| Formula | Space group | Functional | Remark | Predicted band gap E$_g$ [eV] |
|---|---|---|---|---|
| NdBO3 | R-3c | ML-HSE06 with spin-orbit coupling | 4f levels left out | 6.42 |
| Li8N2Po | I41md | ML-HSE06 | - | 2.84 |
| B$_2$MoO$_6$ | Cm | ML-HSE06 | - | 4.29 |
| BaCl$_{16}$Na$_4$Sn$_2$Zn | R-3 | ML-DD-RSH-CAM with spin-orbit coupling | - | 6.39 |
| KCuMo2At6Pb | C2/c | ML-HSE06 with spin-orbit coupling | - | 1.57 |
| Ag$_2$Cs$_2$PuSe$_4$ | C2/m | ML-HSE06 | - | 0.75 |
| La$_6$O$_{18}$Sr$_3$W$_2$ | Fd-3m | ML-HSE06 | - | 4.41 |
| AgBr$_6$K$_2$Sb | Fm-3m | ML-HSE06 | - | 1.55 |
| C$_{12}$H$_{16}$BrNO$_3$ | P-1 | ML-HSE06 | - | 4.21 |
| Ba$_5$GaO$_{11}$Tc$_2$ | Ibam | ML-HSE06 | - | 1.02 |
| Ca$_5$PbS$_6$ | P-3m1 | ML-HSE06+D3 | - | 3.09 |
| Br$_2$Ga$_2$HgS$_9$Zn$_6$ | Imm2 | ML-HSE06 | - | 2.73 |
| O$_{56}$OsS$_7$Te$_{16}$ | Pm | ML-HSE06 | - | 2.14 |
| Bi$_2$Hf$_4$Ir$_3$LaPt$_2$Sn$_2$Te | Imm2 | ML-HSE06 | - | 0.72 |
| Cd3Se2Te | Cc | ML-HSE06+D3 | - | 1.44 |
| CdIr$_2$Te$_4$ | Fd-3m | ML-HSE06 | - | 1.05 |
| C$_5$H$_{12}$ClN$_3$O$_2$ | P2$_1$ | ML-HSE06 | - | 5.97 |
| Cl$_3$Mg$_3$O$_{16}$Pt$_2$Tc$_3$ | C2/m | ML-HSE06 | - | 2.61 |
| Ga$_2$GeS$_4$ | Cccm | ML-HSE06 | - | 2.61 |
| Cd$_6$Se$_7$Zn | R3 | ML-DD-r2SCANH with spin-orbit coupling | - | 1.88 |
| MnMo$_2$O$_{12}$V$_3$ | P2$_1$/c | ML-HSE06 | - | 1.25 |
| As$_2$Co$_{14}$Ga$_7$Ge$_8$Pd$_7$ | Fm-3m | ML-HSE06 | - | 0.00 |
| Ag$_9$Be$_3$CsF$_{22}$Sc$_2$ | P2$_1$ | ML-HSE06 | - | 3.47 |
| Ca2Ir4SnGe3 | P-4m2 | ML-HSE06 | - | 0.00 |